Approximate values from a learned model for possibly hypothetical materials (not first-principles results)

We ran ML-r2SCAN with HSE06's shift on amorphous Zr$_{0.77}$Hf$_{0.13}$Ba$_{0.1}$O$_{0.99}$N$_{0.61}$ (remark: a learned potential made the glass; this method failed a lab check) and found that its estimated optical band gap (Tauc) is 3.2 eV. We ran ML-r2SCAN with HSE06's shift on amorphous Ti65Mg18Ba17 oxynitride with 40% N (remark: a learned potential made the glass; this method failed a lab check) and found that its estimated optical band gap (Tauc) is 3.2 eV. When amorphous Ag$_{39}$Sb$_{34}$Te$_{27}$ (at.%) is calculated with ML-r2SCAN with HSE06's shift (remark: a learned potential made the glass; this method failed a lab check), the estimated optical band gap (Tauc) is 0.6 eV. We ran ML-r2SCAN with HSE06's shift on amorphous Sc$_{0.5}$W$_{0.42}$B$_{0.08}$O$_{1.42}$N$_{0.47}$ (remark: a learned potential made the glass; this method failed a lab check) and found that its estimated optical band gap (Tauc) is 3.5 eV. We ran ML-r2SCAN with HSE06's shift on amorphous Ge40Si32Te28 (remark: a learned potential made the glass; this method failed a lab check) and found that its estimated optical band gap (Tauc) is 0.6 eV. When amorphous As$_4$Te$_{19}$Se$_{77}$ (at.%) is calculated with ML-r2SCAN with HSE06's shift (remark: a learned potential made the glass; this method failed a lab check), the estimated optical band gap (Tauc) is 1.1 eV. When amorphous Si$_{0.59}$B$_{0.41}$O$_{0.81}$N$_{0.66}$ is calculated with ML-r2SCAN with HSE06's shift (remark: a learned potential made the glass; this method failed a lab check), the estimated optical band gap (Tauc) is 5.1 eV. When amorphous Ga18Te48Se34 is calculated with ML-r2SCAN with HSE06's shift (remark: a learned potential made the glass; this method failed a lab check), the estimated optical band gap (Tauc) is 0.7 eV. When amorphous (Ta$_2$O$_5$)$_{0.59}$(Al$_2$O$_3$)$_{0.28}$(Nb$_2$O$_5$)$_{0.13}$ is calculated with ML-r2SCAN with HSE06's shift (remark: a learned potential made the glass; this method failed a lab check), the estimated optical band gap (Tauc) is 4.6 eV. When amorphous Hf49Co28Zr23 oxide is calculated with ML-r2SCAN with HSE06's shift (remark: a learned potential made the glass; this method failed a lab check), the estimated optical band gap (Tauc) is 4.4 eV. When amorphous In$_{38}$As$_{31}$Te$_{31}$ (at.%) is calculated with ML-r2SCAN with HSE06's shift (remark: a learned potential made the glass; this method failed a lab check), the estimated optical band gap (Tauc) is 0.5 eV. We ran ML-r2SCAN with HSE06's shift on amorphous (SiO$_2$)$_{0.851}$(B$_2$O$_3$)$_{0.086}$(Al$_2$O$_3$)$_{0.063}$ (remark: a learned potential made the glass; this method failed a lab check) and found that its estimated optical band gap (Tauc) is 7.6 eV. We ran ML-r2SCAN with HSE06's shift on amorphous Ge$_{34}$Te$_{33}$Se$_{33}$ (at.%) (remark: a learned potential made the glass; this method failed a lab check) and found that its estimated optical band gap (Tauc) is 0.8 eV. We ran ML-r2SCAN with HSE06's shift on amorphous Al51La28Ti10Mg11 oxynitride with 8% N (remark: a learned potential made the glass; this method failed a lab check) and found that its estimated optical band gap (Tauc) is 4.3 eV. When amorphous (ZnO)$_{0.57}$(GeO$_2$)$_{0.28}$(WO$_3$)$_{0.15}$ is calculated with ML-r2SCAN with HSE06's shift (remark: a learned potential made the glass; this method failed a lab check), the estimated optical band gap (Tauc) is 3.9 eV. We ran ML-r2SCAN with HSE06's shift on amorphous Ge$_9$Sb$_{29}$Se$_{51}$S$_{11}$ (at.%) (remark: a learned potential made the glass; this method failed a lab check) and found that its estimated optical band gap (Tauc) is 1.6 eV.